Surrogate-model predictions

cubic PbS (110) covered by β-SiB3 (010) by estimated r2SCAN+rVV10 → separation work 2.21 J/m²
Pbam Ru5Si3(010) on P4mm BaTiO3(100) by estimated r2SCAN+rVV10 (remark: this method failed a lab check: work of separation) → separation work 1.98 J/m²
cubic ZnGa2O4 (100) covered by monoclinic Al2O3 (100) by estimated r2SCAN+rVV10 → separation work 1.35 J/m²
cubic Y2O3 (110) covered by tetragonal Sn (100) by estimated r2SCAN+rVV10 (remark: this method failed a lab check: work of separation) → separation work 0.82 J/m²
orthorhombic Ni3B (010) covered by trigonal NiTe2 (0001) by estimated r2SCAN+rVV10 → separation work 2.78 J/m²
rhombohedral RbSmO2 (0001) covered by Mn5Si3-type Ti5Si3 (0001) by estimated r2SCAN+rVV10 (remark: this method failed a lab check: work of separation) → separation work 0.81 J/m²
tetragonal Sr4As2O (001) covered by 1T-PtTe2 (0001) by estimated r2SCAN+rVV10 (remark: this method failed a lab check: work of separation) → separation work 0.64 J/m²
orthorhombic Ba2ZnAs2 (010) covered by scheelite ZrGeO4 (001) by estimated r2SCAN+rVV10 → separation work 0.76 J/m²
rhombohedral TlBiS2 (01-12) covered by tetragonal YSi2 (001) by estimated r2SCAN+rVV10 (remark: this method failed a lab check: work of separation) → separation work 0.82 J/m²
orthorhombic K2Se3 (110) covered by rutile-type IrO2 (110) by estimated r2SCAN+rVV10 (remark: this method failed a lab check: work of separation) → separation work 1.18 J/m²
cubic LaAlO3 (110) covered by trigonal CaMg2As2 (0001) by estimated r2SCAN+rVV10 → separation work 1.07 J/m²
Pm-3n Nb3Sn(100) on Fm-3m Al(100) by estimated r2SCAN+rVV10 → separation work 3.4 J/m²